- MoCuTeO6 homobilayer: ML-r2SCAN+rVV10 (remark: this method failed a lab check) work of separation 0.518 J/m²
- TaSe2 homobilayer: ML-r2SCAN+rVV10 (remark: this method failed a lab check) work of separation 0.359 J/m²
- PdAsTe homobilayer: ML-r2SCAN+rVV10 (remark: this method failed a lab check) work of separation 0.534 J/m²
- VOF3 homobilayer: ML-r2SCAN+rVV10 (remark: this method failed a lab check) work of separation 0.230 J/m²
- AgGaP2Se6 homobilayer: ML-r2SCAN+rVV10 (remark: this method failed a lab check) work of separation 0.266 J/m²
- Sr(OH)2 homobilayer: ML-r2SCAN+rVV10 (remark: this method failed a lab check) work of separation 0.477 J/m²
- InO(OH) homobilayer: ML-r2SCAN+rVV10 (remark: this method failed a lab check) work of separation 0.686 J/m²
- bilayer Ca2CuO2Br2: ML-r2SCAN+rVV10 (remark: this method failed a lab check) work of separation 0.274 J/m²
- TaNbS4 homobilayer: ML-r2SCAN+rVV10 (remark: this method failed a lab check) work of separation 0.368 J/m²
- bilayer BiSbTe3: ML-r2SCAN+rVV10 (remark: this method failed a lab check) work of separation 0.308 J/m²
- TaRuSe4 homobilayer: ML-r2SCAN+rVV10 (remark: this method failed a lab check) work of separation 0.360 J/m²
- MgCl2 homobilayer: ML-r2SCAN+rVV10 (remark: this method failed a lab check) work of separation 0.168 J/m²
- YGe2Se homobilayer: ML-r2SCAN+rVV10 (remark: this method failed a lab check) work of separation 0.376 J/m²
- InBr3 homobilayer: ML-r2SCAN+rVV10 (remark: this method failed a lab check) work of separation 0.176 J/m²
- Cr3Te4 homobilayer: ML-r2SCAN+rVV10 (remark: this method failed a lab check) work of separation 0.390 J/m²
- bilayer YTe3: ML-r2SCAN+rVV10 (remark: this method failed a lab check) work of separation 0.380 J/m²
- Ca(OH)2 homobilayer: ML-r2SCAN+rVV10 (remark: this method failed a lab check) work of separation 0.461 J/m²
- VFeTe4 homobilayer: ML-r2SCAN+rVV10 (remark: this method failed a lab check) work of separation 0.370 J/m²
- CaBrCl homobilayer: ML-r2SCAN+rVV10 (remark: this method failed a lab check) work of separation 0.180 J/m²
- Bi2Se3 homobilayer: ML-r2SCAN+rVV10 (remark: this method failed a lab check) work of separation 0.287 J/m²
- Ti2PSe2 homobilayer: ML-r2SCAN+rVV10 (remark: this method failed a lab check) work of separation 0.374 J/m²
- CoSe homobilayer: ML-r2SCAN+rVV10 (remark: this method failed a lab check) work of separation 0.380 J/m²
- V2Te2O7F2 homobilayer: ML-r2SCAN+rVV10 (remark: this method failed a lab check) work of separation 0.795 J/m²
- CrPS3 homobilayer: ML-r2SCAN+rVV10 (remark: this method failed a lab check) work of separation 0.270 J/m²
- TaCoTe2 homobilayer: ML-r2SCAN+rVV10 (remark: this method failed a lab check) work of separation 0.372 J/m²
- P2Te3 bilayer (space group No. 2): ML-r2SCAN+rVV10 (remark: this method failed a lab check) work of separation 0.329 J/m²
- AuTeBr homobilayer: ML-r2SCAN+rVV10 (remark: this method failed a lab check) work of separation 0.265 J/m²
- HgCdAsBr homobilayer: ML-r2SCAN+rVV10 (remark: this method failed a lab check) work of separation 0.356 J/m²
- bilayer SbPd2Te2: ML-r2SCAN+rVV10 (remark: this method failed a lab check) work of separation 0.583 J/m²
- TcTe2 homobilayer: ML-r2SCAN+rVV10 (remark: this method failed a lab check) work of separation 0.329 J/m²
- PbO homobilayer: ML-r2SCAN+rVV10 (remark: this method failed a lab check) work of separation 0.352 J/m²
- bilayer MgCr2Se4: ML-r2SCAN+rVV10 (remark: this method failed a lab check) work of separation 0.324 J/m²